These calculated values have been blurred a little, so none is exact

formula; space group; system; method; remark; result
monoclinic HfO2; P21/c; vacancy–Zr complex (VO–ZrHf); approximate DFT-HSE06; -; binding energy of the complex (isolated defects minus complex) for (Zr_Hf–V_O)^{2-} formed from Zr_Hf^{1-} + V_O^{1-} 0.44 eV
ordered Hf0.5Zr0.5O2; Pc; vacancy–Si complex (VZr–SiHf), compositionally ordered alloy; approximate DFT-HSE06; "Si_Hf–v_Zr(0) can rearrange into a lower defect; the host may rearrange around Si_Hf–v_Zr(0); Si_Hf–v_Zr can rearrange into a lower defect; v_Zr(0) can rearrange into a lower defect; the host may rearrange around v_Zr(0); v_Zr can rearrange into a lower defect"; binding energy of the complex (isolated defects minus complex) for neutral pair from neutral constituents 1.16 eV
4H-SiC; -; Cl–Al complex (ClC–AlSi); approximate DFT-HSE06; -; binding energy of the complex (isolated defects minus complex) for (Al_Si–Cl_C)^{2+} formed from Al_Si^{1-} + Cl_C^{3+} 1.99 eV
ZnGaInO4; P2/m; Zn–Al complex (ZnGa–AlGa), compositionally ordered alloy; approximate DFT-HSE06; -; binding energy of the complex (isolated defects minus complex) for p-type limit, EF = Ev -0.29 eV
β-Ga2O3; -; vacancy–N complex (VO–NO); approximate DFT-HSE06; -; binding energy of the complex (isolated defects minus complex) for (N_O–V_O)^{3+} formed from N_O^{1+} + V_O^{2+} -0.34 eV
zircon-type HfSiO4; -; La–F complex (LaHf–FO); approximate DFT-HSE06; "the host may rearrange around F_O–La_Hf(-2); the host may rearrange around F_O(-1)"; binding energy of the complex (isolated defects minus complex) for n-type limit, EF = Ec -0.39 eV
hexagonal La2O3; P-3m1; N–Hf complex (NO–HfLa); approximate DFT-HSE06; a level of Hf_La(0) may be missing; binding energy of the complex (isolated defects minus complex) for neutral pair from neutral constituents 3.66 eV
rutile GeO2; -; N–F complex (NO–FO); approximate DFT-HSE06; "F_O–N_O(+6) may not be converged; the host may rearrange around F_O–N_O(+6); N_O(+5) can rearrange into a lower defect; N_O(+5) may not be converged; the host may rearrange around N_O(+5)"; binding energy of the complex (isolated defects minus complex) for (F_O–N_O)^{6+} formed from F_O^{1+} + N_O^{5+} -0.87 eV